Properties predicted by machine learning.

SrO (001)–Co (0001) interface; ML-r2SCAN+rVV10 with HSE06 band edges; Φ_Bn 2.28 eV
WO3 (−101)–Pb (001) interface; ML-r2SCAN+rVV10 with HSE06 band edges; Φ_Bn 0.08 eV